Formula, Symmetry, Case, Theory, Remark, Result
amorphous C67Al33 at 2.745 g/cm³, -, -, ML-r2SCAN+rVV10, a learned potential made the glass, Young modulus 276 GPa
SnSi2S, R3m, (11-20) surface, ML-r2SCAN, -, ionization energy 5.00 eV
orthorhombic YCuS2 (100)/tetragonal CuInS2 (110) heterointerface, -, -, ML-r2SCAN+rVV10 with HSE06 band edges, -, VBO (YCuS2 relative to CuInS2) -0.58 eV
Sc5Tl4BiS5O6, P-3, -, ML-r2SCAN+rVV10, -, conduction-band effective mass 0.59 m_e
Mg2Ag3Sn4, P4/mmm, -, ML-r2SCAN, -, plasma frequency 6.67 eV
K2ZrO3, Pnma, -, ML-r2SCAN, -, ΔEf -2.68 eV atom⁻¹
Y4Ni3O10, Cmce, "V_Y⁰ center, Y-rich", ML-r2SCAN+U, -, energy of formation 11.00 eV
Sr2(NO3)(OH)3, P-62m, Br on O's site, ML-r2SCAN with HSE06 band edges, further charges may be stable, ε(0/−1) − Ev 2.69 eV